Estimates, from a fitted model

ML-estimated Poisson's ratio ν:
Ga0.24Cu2Ge0.76Se3: 0.29
Tb2Sc2SrO7: 0.27
SbH6C3Ta: 0.26
Mg2ZrO4: 0.26
Ca6Mn2Zn3O13: 0.27
HfGe2Co2Zn: 0.28
ZrGe (No. 225): 0.26
Cu3Mo6Ni4O19: 0.34
LaNiAl4: 0.25
NbBrNi: 0.28
Ba0.982Fe0.018O2H2: 0.29
Ti0.96Yb0.04C0.94: 0.18
V2O: 0.28
Dy2BaFe2O7: 0.30
Sr3P3Se10Br: 0.28
ordered SrHf0.5Ti0.5N2 (No. 10): 0.29